# Estimates from a network trained on simulations for real and hypothetical materials (not first-principles results)

According to ML-r²SCAN+rVV10, non-crystalline Si44B38H18 (at.%, ρ = 2.523 g/cm³) (remark: a learned potential made the glass) has a Young's modulus of 171 GPa.